Estimates for ideal, clean interfaces

Crystal, Theory, Remark, Work of separation [J/m²]
NbAu₂ (101̄1) with a TaMoN (001) overlayer, ML-estimated r2SCAN+rVV10, -, 2.06
Sr₂Ru₃O₁₀ (100) with a monoclinic MoO₂ (101̄) overlayer, ML-estimated r2SCAN+rVV10, -, 0.56
LaPb₃ (100) with an Ir₄Si₅ (001) overlayer, ML-estimated r2SCAN+rVV10, -, 2.04
CeO₂ (111) with a Hf₃AlN (021) overlayer, ML-estimated r2SCAN+rVV10, this method failed a lab check: work of separation, 3.06
TiB₂ (101̄2) with a PtSn (101̄1) overlayer, ML-estimated r2SCAN+rVV10, -, 3.35
Cmcm ScSi(111) on Pnma Ir2Si(001), ML-estimated r2SCAN+rVV10, -, 3.97
YZn (110) with an Al (111) overlayer, ML-estimated r2SCAN+rVV10, -, 2.26
Nb₃Pt (110) with a Ta₅Ge₃ (110) overlayer, ML-estimated r2SCAN+rVV10, -, 5.15
Cu₂SnTe₃ (121) with a Mo (100) overlayer, ML-estimated r2SCAN+rVV10, -, 2.93
YH₂ (111) with a HfN (100) overlayer, ML-estimated r2SCAN+rVV10, -, 1.73
P63/mmc RhTe(10-11) on I4/mcm KN3(100), ML-estimated r2SCAN+rVV10, this method failed a lab check: work of separation, 0.31
Nb₃Ge (111) with a Hf (0001) overlayer, ML-estimated r2SCAN+rVV10, -, 3.71
Fm-3m TiC(100) on Fm-3m SrTe(100), ML-estimated r2SCAN+rVV10, this method failed a lab check: work of separation, 0.48
HfSi₂ (021) with a BiTi₈O₇ (010) overlayer, ML-estimated r2SCAN+rVV10, -, 1.71
SnS₂ (0001) with a hexagonal Co (101̄0) overlayer, ML-estimated r2SCAN+rVV10, this method failed a lab check: work of separation, 1.79
RbHoSe₂ (112̄0) with a MnGa (001) overlayer, ML-estimated r2SCAN+rVV10, this method failed a lab check: work of separation, 1.39
AgInSe₂ (101) with an Ag₅SbS₄ (110) overlayer, ML-estimated r2SCAN+rVV10, -, 0.46
P63/mmc Ti2GaN(0001) on Pnma Cr3C(010), ML-estimated r2SCAN+rVV10, -, 5.89
BaTiF₆ (011̄2) with a cubic ZnS (100) overlayer, ML-estimated r2SCAN+rVV10, -, 0.36
Mo₂B (001) with a LuMg (100) overlayer, ML-estimated r2SCAN+rVV10, -, 3.38
AgCuS (010) with a Pr₂O₂Se (011̄1) overlayer, ML-estimated r2SCAN+rVV10, -, 0.74
SnO (001) with a triclinic HfZrO₄ (001) [baddeleyite (001)] overlayer, ML-estimated r2SCAN+rVV10, -, 0.78
FeP₂ (101) with a BaHfN₂ (001) overlayer, ML-estimated r2SCAN+rVV10, -, 1.18
Fm-3m Al(100) on R-3m RbSmSe2(10-14), ML-estimated r2SCAN+rVV10, this method failed a lab check: work of separation, 0.58